# Predictions of a model fitted to DFT

compound, symmetry, system, theory, remark, result
Sr4Sb2N, I4/mmm, -, ML-r2SCAN meta-GGA, -, elastic constant (C12) 25 GPa
CaSrV4N8, P-31m, -, ML-r2SCAN meta-GGA, -, highest polar longitudinal frequency 1011 cm-1
PuGa2, P6/mmm, -, ML-r2SCAN meta-GGA, -, interband ε2 (1.5 eV) 19.6
SrBiBS4, P2_1/m, -, ML-r²SCAN shifted to the HSE06 gap + SOC, -, onset of direct absorption at 1 per μm 2.07 eV
Bi (0001) on top of LaOCl (001) (matlockite type), -, -, ML-r²SCAN+rVV10, this method failed a lab check, contact angle 103 degrees
Ag2MnSe3S, P3m1, -, ML-r²SCAN+rVV10, -, spin polarisation of current 17 %
ZrGeS3Se, Cmc2_1, -, ML-r²SCAN+rVV10 and r²SCAN, -, largest longitudinal d 3.1 pC/N
Th2O(AsO4)2, Cmce, temp. 300 K, ML-r2SCAN meta-GGA, -, median free path (heat carriers) 12.3 nm